Estimated by a model fitted to DFT

formula; theory; work per unit area to separate the interface into two free surfaces [J/m²]
orthorhombic MgGeN2(100)/orthorhombic Cu2MgSiSe4(110); ML-estimated r2SCAN+rVV10; 0.8
tetragonal Ti5Se4(110)/hexagonal Cr2AlC(10-10); ML-estimated r2SCAN+rVV10; 1